* GaAl3N4 in Pm: ML-DFT (r2SCAN) electron density of states mass 0.29 m_e
* Sr4OCl6 in P63mc: ML-r²SCAN+rVV10 electron density of states mass 0.39 m_e
* Y2SnS4 in Fd-3m: ML-r²SCAN+rVV10 electron density of states mass 1.54 m_e
* Sb3AsSe6 in P21/m: ML-r²SCAN+rVV10 electron density of states mass 0.42 m_e
* BaVAsO6 in P312: ML-DFT (r2SCAN) electron density of states mass 1.43 m_e
* Na2ZnUTe4 in P2/m: ML-r²SCAN+rVV10 electron density of states mass 3.9 m_e
* Rb2NaGdCl6 in Aem2: ML-r²SCAN+rVV10 electron density of states mass 37 m_e
* TlSrHP3O10 in C2: ML-r²SCAN+U electron density of states mass 3.0 m_e
* NaInSnS4 in I-4: ML-r²SCAN+rVV10 electron density of states mass 0.34 m_e
* Hg2MnWO6 in P21/c: ML-r²SCAN+U electron density of states mass 0.42 m_e
* NaLuTeS in P4mm: ML-r²SCAN+rVV10 electron density of states mass 0.98 m_e
* Cu5P2O10 in P21/c: ML-DFT (r2SCAN) electron density of states mass 10.3 m_e
* RbRh3S5 in C2/m: ML-DFT (r2SCAN) electron density of states mass 3.0 m_e
* As2SeS2 in P21/c: ML-r²SCAN+rVV10 electron density of states mass 0.86 m_e
* BaSn4S5 in Immm: ML-r²SCAN+rVV10 electron density of states mass 0.59 m_e
* Ge8H9N3O7 in P-421m: ML-r²SCAN+rVV10 electron density of states mass 0.52 m_e